# Approximate values from a learned model for materials that may not exist

Compound; Space group; System; Method; Remark; Result
Ac5Ir2Sb12(11-2); C2/m; -; ML-RPBE; -; adsorption energy of OOH by RPBE 2.56 eV
diindium trisulfide (In2S3); C2/m; (010) facet, from the bulk band edges; ML-r²SCAN; -; ionization potential 6.42 eV
Ca0.5Pb0.5ZrO3/PbZr0.25Ti0.75O3 on BiScO3(001); -; -; an ML model of a dielectric-dependent hybrid+SOC; this method failed a lab check; hole barrier from the first layer into the second 0.07 eV
1T'-MoTe2(001) contact to AlGaN2(100) [wurtzite (11-20)], fit 3; -; -; ML-r2SCAN+rVV10 with HSE06 band edges; this method failed a lab check; electron barrier 2.58 eV
Mg4Cu; P4/mbm; -; ML-r²SCAN; -; shear modulus 23.5 GPa
Sc2ZnAl3; R-3m; (20-25) surface; ML-r²SCAN; -; work function 3.74 eV
amorphous Ge23Sb24Te53; -; -; ML-r2SCAN+rVV10; a learned potential made the glass; density 5.72 g/cm³
Cu3Ta; Fm-3m; Ta and Cu on each other's sites, charge: 0; ML-r²SCAN; -; energy to exchange two nearby atoms 1.73 eV
Fm-3m Cu(111) on I4/mmm Na2HgO2(001); -; -; ML-r2SCAN+rVV10; this method failed a lab check; work of separation 0.59 J/m²
ZnAu2(CN)4; C2/c; -; ML-r2SCAN+rVV10; -; shear modulus 7.2 GPa
Pt alloyed with Ba (T = 900 K); -; -; ML-r²SCAN; -; free energy of segregation to grain boundaries -1.90 eV
Sr3CrO5(100); P4/nmm; -; ML-r²SCAN; -; surface energy 0.89 J/m²
NbVWMo3(100); P21/m; -; ML-RPBE; -; adsorption energy of H2O by RPBE -0.55 eV
Ni5MgRh4; R-3m; -; ML-r²SCAN; -; shear modulus 97 GPa
BaO2(001) on a BiPO4(10-10) substrate; -; -; ML-r2SCAN+rVV10; this method failed a lab check; work of separation 0.41 J/m²
amorphous 53.7SiO2-41.1SrO-5.3Sc2O3 (mol%); -; -; ML-r²SCAN; a learned potential made the glass; predicted gap with tail states 4.39 eV